- Ba5 Nb4 O15 (P-3c1): ML-r²SCAN static relative permittivity 54.3
- C10H8MgN6O4S2 (P-1): ML-r2SCAN+rVV10 and HSE06 static relative permittivity 4.48
- Co1 Mn6 O16 Zn3 (P4332): ML-r2SCAN+U and HSE06 static relative permittivity 11.9
- Hf1 Mn2 O8 Zr2 (Cm): ML-r2SCAN+U, with HSE06's ε∞ static relative permittivity 21.2
- Ba1 Mg3 S4 (P-43m): ML-r²SCAN static relative permittivity 8.1
- rubidium polyphosphate (P21/m): ML-HSE06 static relative permittivity 5.64
- Ag2ReF6 (P63): ML-r2SCAN and HSE06 static relative permittivity 6.26
- BaTa2O6 (P3m1): ML-r2SCANh static relative permittivity 42.9
- Gd2SiO4Te (Pbcm): ML-r2SCAN and HSE06 static relative permittivity 19.5
- Ag1 Fe3 Ru1 S10 Y1 (P-1): ML-r2SCAN and r2SCAN+rVV10 static relative permittivity 25.7
- O6 Sc1 Tb1 Y2 (R-3): ML-r²SCAN static relative permittivity 23.8
- Ba2 Cs1 F6 O1 (Cc): ML-r2SCAN+U and HSE06 static relative permittivity 9.3